Estimated by a model fitted to DFT

- cubic Mo3Ga (111)/orthorhombic vanadium monoboride (111) junction: ML-r2SCAN+rVV10 ideal work of separation 4.64 J m-2
- orthorhombic TlAgTe (101)/tetragonal tin dioxide (101) junction: ML-r2SCAN+rVV10 ideal work of separation 0.9 J m-2
- tetragonal TiGa3 (001)/orthorhombic barium carbonate (101) junction: ML-r2SCAN+rVV10 (remark: this method failed a lab check: work of separation) ideal work of separation 0.74 J m-2
- cubic Laves phase ScNi2 (111)/trigonal zirconium ditelluride (0001) junction: ML-r2SCAN+rVV10 ideal work of separation 1.5 J m-2